Estimates, from a fitted model

Columns: ML-estimated Debye temperature [K]; ML-estimated Young's modulus [GPa]; ML-estimated bulk modulus [GPa]; ML-estimated volume per atom V₀ [Å³]; ML-estimated total thermal conductivity [W/(m K)]
La0.2Pr0.8Ge3Ir: 288 130 115 19.55 12.8
CuNb2Y: 248 90 109 19.16 17.2
Si4YbZr3: 442 210 132 18.15 14.6
B4O: 1298 410 203 7.54 70
Y2TeSe2: 221 63 47.5 30.1 2.29
CaCoSn3: 235 76 68 22.7 12.7
Cd3AgBi2I13: 112 20 16.9 38.6 0.343
HgInCuSe3: 182 51 55 25.6 1.02
CaNb2Ni2: 285 110 118 17.42 20.2
Ti3Al0.64Ga0.36: 468 150 110 16.71 7.0
SrAs3Pt5: 209 120 139 18.07 9.7
TaRh2N2: 390 300 288 11.13 17.0
Gd3Sb5Rh6: 252 130 116 19.83 9.2
MnGeCu2: 261 90 110 13.02 23.5
LaCrSi3: 366 160 99 17.47 5.7
CaRhAl4Si2 [P4/mmm]: 460 130 95 17.75 22.3